Approximate values from a learned model for materials that may not exist (not first-principles results)

ML-r2SCAN+rVV10 run on monoclinic Cd2 Cs2 Sb6 Sr1 Zn1 (space group P2, no. 3) finished: mean electron mass = 0.33 electron masses
ML-r2SCAN, quasi-harmonic to first order run on rhombohedral Nb6 O19 Sr3 Tl2 (space group R-3, no. 148) finished: mean linear thermal expansion at 300 K by r2SCAN = 9.9 10⁻⁶/K
ML-r2SCAN+rVV10 run on orthorhombic Mg5 O18 Ti6 (space group Pmn2₁, no. 31), (110) surface plane finished: ionization potential = 6.76 eV
ML-r²SCAN run on cubic C1 In2 La6 O1 (space group Fm-3m, no. 225), (110) surface plane finished: surface energy = 0.98 J/m²
ML-r²SCAN run on trigonal Ge1 O4 Zr12 (space group P-3, no. 147), (0001) surface plane finished: surface energy = 1.70 J/m²
ML-r2SCAN+rVV10 run on orthorhombic Cs2 Ge1 Mg1 Se4 (space group Fddd, no. 70), (001) surface plane finished: surface energy = 0.18 J/m²
ML-PBEsol run on rhombohedral ordered Mg₁.₂Zn₀.₈InH₂ (space group R3m, no. 160) finished: resistivity at 300 K = 17.8 μΩ cm
ML-r²SCAN run on triclinic C₆H₁₃Cl₂NO (space group P-1, no. 2) finished: shear modulus = 5.1 GPa